Formula & Symmetry & Method & Remark & Result \\
\hline
Ag$_4$Ge$_{12}$Te$_{41}$S$_{43}$ glass (at.%) & - & ML-r²SCAN+rVV10 & a learned potential made the glass & formation energy per atom -0.02 eV per atom \\
RhCoSe$_2$ & Pmm2 & ML-r²SCAN+rVV10 & - & bare plasma frequency ω$_{pl}$ 2.41 eV \\